Estimates for ideal, clean interfaces

formula  theory  remark  interface separation energy [J/m^2]
orthorhombic Ga(001) on cubic Co2FeSi(111)  ML-predicted r2SCAN+rVV10  -  3.62
W(110) (Im-3m) on rhombohedral Sr2NBr(0001)  ML-predicted r2SCAN+rVV10  this method failed a lab check: work of separation  0.51